{"formula": "hafnium zirconium oxynitride glass (Hf0.65Zr0.35O0.918N0.721)", "xc": "ML-r2SCAN with HSE06's shift", "remark": "a learned potential made the glass; this method failed a lab check", "estimated optical band gap (Tauc) [eV]": 3.20}
{"formula": "amorphous La94Ni6 oxide", "xc": "ML-r2SCAN with HSE06's shift", "remark": "a learned potential made the glass; this method failed a lab check", "estimated optical band gap (Tauc) [eV]": 4.48}
{"formula": "titanium silicon oxynitride glass (Ti0.58Si0.42O1.263N0.491)", "xc": "ML-r2SCAN with HSE06's shift", "remark": "a learned potential made the glass; this method failed a lab check", "estimated optical band gap (Tauc) [eV]": 3.46}
{"formula": "amorphous Bi75Ti25 oxide", "xc": "ML-r2SCAN with HSE06's shift", "remark": "a learned potential made the glass; this method failed a lab check", "estimated optical band gap (Tauc) [eV]": 3.33}
{"formula": "Al0.73La0.15Sr0.12Ox glass", "xc": "ML-r2SCAN with HSE06's shift", "remark": "a learned potential made the glass; this method failed a lab check", "estimated optical band gap (Tauc) [eV]": 6.00}
{"formula": "amorphous Mo71Si12Lu12Ta5 oxide", "xc": "ML-r2SCAN with HSE06's shift", "remark": "a learned potential made the glass; this method failed a lab check", "estimated optical band gap (Tauc) [eV]": 4.08}
{"formula": "aluminum zirconium oxynitride glass (Al0.53Zr0.47O0.762N0.649)", "xc": "ML-r2SCAN with HSE06's shift", "remark": "a learned potential made the glass; this method failed a lab check", "estimated optical band gap (Tauc) [eV]": 3.52}
{"formula": "Ge0.4Se0.34Al0.26 glass", "xc": "ML-r2SCAN with HSE06's shift", "remark": "a learned potential made the glass; this method failed a lab check", "estimated optical band gap (Tauc) [eV]": 1.27}
{"formula": "Se0.39H0.32Ag0.29 glass", "xc": "ML-r2SCAN with HSE06's shift", "remark": "a learned potential made the glass; this method failed a lab check", "estimated optical band gap (Tauc) [eV]": 1.47}
{"formula": "amorphous Ti40Ga23P19Al18 oxide", "xc": "ML-r2SCAN with HSE06's shift", "remark": "a learned potential made the glass; this method failed a lab check", "estimated optical band gap (Tauc) [eV]": 4.33}
{"formula": "Ta0.45Al0.24Hf0.22Si0.09Ox glass", "xc": "ML-r2SCAN with HSE06's shift", "remark": "a learned potential made the glass; this method failed a lab check", "estimated optical band gap (Tauc) [eV]": 4.93}
{"formula": "Ti0.62Nb0.23Ba0.15Ox glass", "xc": "ML-r2SCAN with HSE06's shift", "remark": "a learned potential made the glass; this method failed a lab check", "estimated optical band gap (Tauc) [eV]": 4.18}
{"formula": "germanium silicon boron oxynitride glass (Ge0.82Si0.15B0.03O0.628N0.904)", "xc": "ML-r2SCAN with HSE06's shift", "remark": "a learned potential made the glass; this method failed a lab check", "estimated optical band gap (Tauc) [eV]": 3.38}
{"formula": "Lu0.61Al0.21Zr0.18Ox glass", "xc": "ML-r2SCAN with HSE06's shift", "remark": "a learned potential made the glass; this method failed a lab check", "estimated optical band gap (Tauc) [eV]": 5.36}
{"formula": "Si0.44Hf0.38Mg0.15Al0.03Ox glass", "xc": "ML-r2SCAN with HSE06's shift", "remark": "a learned potential made the glass; this method failed a lab check", "estimated optical band gap (Tauc) [eV]": 6.06}
{"formula": "amorphous As26Ge18Si13Se43", "xc": "ML-r2SCAN with HSE06's shift", "remark": "a learned potential made the glass; this method failed a lab check", "estimated optical band gap (Tauc) [eV]": 1.32}
{"formula": "Sb0.33Se0.29Te0.28Ge0.1 glass", "xc": "ML-r2SCAN with HSE06's shift", "remark": "a learned potential made the glass; this method failed a lab check", "estimated optical band gap (Tauc) [eV]": 0.88}
{"formula": "silicon aluminum boron oxynitride glass (Si0.37Al0.36B0.27O0.969N0.477)", "xc": "ML-r2SCAN with HSE06's shift", "remark": "a learned potential made the glass; this method failed a lab check", "estimated optical band gap (Tauc) [eV]": 5.41}
{"formula": "silicon bismuth yttrium oxynitride glass (Si0.49Bi0.29Y0.22O1.023N0.481)", "xc": "ML-r2SCAN with HSE06's shift", "remark": "a learned potential made the glass; this method failed a lab check", "estimated optical band gap (Tauc) [eV]": 3.49}
{"formula": "Ta0.72Ti0.16Ge0.12Ox glass", "xc": "ML-r2SCAN with HSE06's shift", "remark": "a learned potential made the glass; this method failed a lab check", "estimated optical band gap (Tauc) [eV]": 4.51}
{"formula": "Si0.51Ti0.42La0.07Ox glass", "xc": "ML-r2SCAN with HSE06's shift", "remark": "a learned potential made the glass; this method failed a lab check", "estimated optical band gap (Tauc) [eV]": 4.52}
{"formula": "Te0.56Si0.24Ge0.2 glass", "xc": "ML-r2SCAN with HSE06's shift", "remark": "a learned potential made the glass; this method failed a lab check", "estimated optical band gap (Tauc) [eV]": 0.83}
{"formula": "amorphous Ge60Zr32Si8 oxide", "xc": "ML-r2SCAN with HSE06's shift", "remark": "a learned potential made the glass; this method failed a lab check", "estimated optical band gap (Tauc) [eV]": 5.20}
{"formula": "HfSiOx glass (Hf:Si = 70:30)", "xc": "ML-r2SCAN with HSE06's shift", "remark": "a learned potential made the glass; this method failed a lab check", "estimated optical band gap (Tauc) [eV]": 5.74}